LaCaMgGdO5 (C2) by ML-r2SCAN+U and HSE06 => static k value 23.8
Sc4Si3As12O42 (Cmmm) by ML-r2SCAN+rVV10 => B0 227 GPa